Note: every value here is a machine-learned estimate of the named method's result; none was calculated or measured. Some random noise has been added.

Density functional theory with estimated HSE06 puts the pairing energy (neutral pair from neutral constituents, positive if bound) for the (Moᵢ–Pt_Ce) defect complex in fluorite cerium dioxide at 3.4 eV.
The estimated HSE06 number for the binding energy (positive if they attract) (between neutral defects) of a substitutional B impurity at the Cu site adjacent to a substitutional Ru impurity at the Cu site in Cu2O (Pn-3m, #224) is about 2.5 eV.
Estimated HSE06 puts the pairing energy (neutral defects, positive = bound) for S on O's site next to interstitial Ru in α-Al2O3 (R-3c) at 0.36 eV.
What does estimated HSE06 give for the binding energy (positive if they attract) (between neutral defects) of Pd_{Al}–Ni_{i} in 2H-aluminum nitride? 3.29 eV.
